Output of a DFT surrogate for possibly hypothetical materials (not simulated directly).

Calculations on monolayer α-In2Se3 (tetrahedral In down) on Ru(10-11) with ML-r²SCAN+rVV10 yield a unrelaxed work of separation of 4.2 J/m².
With ML-r²SCAN+rVV10, we obtain for the Hf (0001)/ML ZrNCl junction a unrelaxed work of separation of 1.1 J/m².